# Properties predicted by machine learning for known or invented materials

Crystal; Symmetry; Case; Functional; E_form [eV]
trigonal yttrium iridate; P3121; neutral oxygen monovacancy, at the O-rich extreme; ML-DFT-r2SCAN; 3.39